Estimates, from a fitted model

The accepted ML-estimated a-axis lattice constant of IrLu3 (space group P4_2/mnm) is 9.4 Å.
The accepted ML-estimated a-axis lattice constant of CeGeNi2 (space group P6_3/mmc) is 4.50 Å.
The accepted ML-estimated a-axis lattice constant of Ti0.9V0.1 (space group P6_3/mmc) is 5.96 Å.